Task: estimate the ML-r²SCAN result for laurionite-type Ba(OH)Cl.
Answer: Frohlich constant for electrons 3.48

Task: estimate the ML-r²SCAN result for Cu5ScO4 (Immm).
Answer: Frohlich constant for electrons 1.03

Task: estimate the ML-r²SCAN result for Cu8Ge8O7N8S (Cm).
Answer: Frohlich constant for electrons 0.89

Task: estimate the ML-r²SCAN result for CoYAgO3 (P21/m).
Answer: Frohlich constant for electrons 1.66

Q: What does ML-r²SCAN give for NASICON-type KZr2(PO4)3?
A: The Frohlich constant for electrons is 9.3.

Q: What does ML-r²SCAN give for UO3 (I41md)?
A: The Frohlich constant for electrons is 8.9.

Q: What does ML-r²SCAN give for double perovskite La2NiTiO6?
A: The Frohlich constant for electrons is 4.1.

Q: What does ML-r²SCAN give for Rb2Al2Si3O10 (Fdd2)?
A: The Frohlich constant for electrons is 4.4.